| crystal | symmetry | theory | lowest plasma frequency [eV] |
|---|---|---|---|
| La14MgSn | P4/mmm | ML-DFT (r2SCAN) | 2.50 |